## Ti7GaN2 in Fm-3m
ML-DFT-r2SCAN results
G-modulus: 72 GPa

## Ga2S3 in R-3c, no. 167, V(S)
ML-DFT-HSE06 results
remark: further charges may be stable
E(1+/0) - E_VBM: 1.51 eV